Estimated by a model fitted to DFT

We ran estimated HSE06 on diffusion of interstitial iron in HfO$_2$ in Pca2$_1$ (polar orthorhombic, neutral charge state) and found that its migration barrier is 1.58 eV.